- SrTiO3/LaIn0.5Lu0.5O3 grown on La0.5Bi0.5LuO3(001): an ML model of a dielectric-dependent hybrid with spin–orbit coupling (remark: this method failed a lab check) conduction band offset (LaIn0.5Lu0.5O3 relative to SrTiO3) 2.60 eV
- β-Al0.5Ga1.5O3/β-Al0.75In0.25GaO3 on β-In0.5Ga1.5O3(−201): an ML model of a dielectric-dependent hybrid with spin–orbit coupling (remark: this method failed a lab check) conduction band offset (β-Al0.75In0.25GaO3 relative to β-Al0.5Ga1.5O3) 0.23 eV
- Ba0.5Ca0.5TiO3/Ca0.5Pb0.5Hf0.25Ge0.75O3 grown on SrZrO3(001): an ML model of a dielectric-dependent hybrid with spin–orbit coupling (remark: this method failed a lab check) conduction band offset (Ca0.5Pb0.5Hf0.25Ge0.75O3 relative to Ba0.5Ca0.5TiO3) 0.68 eV
- LaAl0.5Sc0.5O3/AgSbO3 grown on LaAlO3(001): an ML model of a dielectric-dependent hybrid with spin–orbit coupling (remark: this method failed a lab check) conduction band offset (AgSbO3 relative to LaAl0.5Sc0.5O3) -4.04 eV